A fitted model's guesses

When a Ba-on-Sb antisite (BaSb) in orthorhombic BaClO2Sb [Cmcm] is calculated with ML-HSE06 (remark: further charges may be stable), the acceptor ionization energy (−/0) is 0.94 eV.

We ran ML-r2SCAN+rVV10 on triclinic C11H6IO3P [P-1] and found that its effective mass of electrons is 5.8 m_0.

When the Pt2Si(112)/CuZn(110) interface is calculated with ML-r2SCAN+rVV10 (remark: this method failed a lab check), the W_sep is 2.97 J m⁻².

When rhombohedral AgCo2Sc4 [R-3m] is calculated with ML-r2SCAN, the ω_p is 2.95 eV.

We ran ML-HSE06 on tetragonal Cu7Li2O5Zr6 [P-421m] and found that its predicted band-gap energy is 0.00 eV.

When CdS0.25Te0.75/Hg0.4375Cd0.5625Te on Zn0.5Cd0.5Te(001) is calculated with ML-HSE06 + spin-orbit coupling (remark: this method failed a lab check), the conduction band step from the first layer to the second layer is -0.25 eV.

We ran ML-r2SCAN on the (310) surface of Rb2ZnSnSe4 [I-42m] and found that its surface energy σ is 0.29 J m⁻².

When orthorhombic GeK2Sn8 [Amm2] is calculated with ML-PBEsol, the predicted band-gap energy is 0.00 eV.

When trigonal AuCuSn2Sr [P3m1] is calculated with ML-r2SCAN, the ω_p is 5.35 eV.

We ran ML-r2SCAN+rVV10 on bilayer Zr3AsSe4I (remark: this method failed a lab check) and found that its work of separation W_sep is 0.290 J m⁻².

When Ni on V's site in LaV2O6(IO3) [Pbcm] is calculated with ML-r2SCAN with HSE06 band edges (remark: further charges may be stable), the transition level ε(0/+) measured from the VBM is 1.52 eV.

When Mo-site Nb (NbMo) in alpha-Bi2Mo3O12 (optimal growth conditions for forming the defect) is calculated with ML-r2SCAN with HSE06 band edges (remark: further charges may be stable), the midgap formation energy is 1.46 eV.

We ran an ML model of the study of adsorption in HSE06+D4 (starting from r2SCAN's structures) on the (001) surface of La3NiAl4 [Pmmn] and found that its adsorption energy of hydrogen from HSE06 with the D4 dispersion correction is -0.69 eV.

We ran ML-r2SCAN on a learned potential's paths on Sr_i diffusion in trigonal Nb4O15Sr5 [P-3c1] (ion charge: 2, path: the easiest) and found that its migration energy ΔE_m is 0.36 eV.

When amorphous Ba/Ta-doped La2O3 (13 cation % Ba and 8 cation % Ta) is calculated with ML-r2SCAN with HSE06's shift (remark: a learned potential made the glass; this method failed a lab check), the predicted E_g (Tauc) is 4.82 eV.

When a-(Si0.85Sn0.15)O2 is calculated with ML-r2SCAN+rVV10 (remark: a learned potential made the glass), the Young's modulus of elasticity is 67 GPa.